ML-r2SCAN with HSE06's shift gives a-Al11Ge4Sb45Se40 (at.%) (remark: a learned potential made the glass; this method failed a lab check) an estimated Tauc-plot optical bandgap of 0.69 eV. ML-r2SCAN with HSE06's shift gives a-Sc0.57B0.43O0.6N0.6 (remark: a learned potential made the glass; this method failed a lab check) an estimated Tauc-plot optical bandgap of 3.87 eV.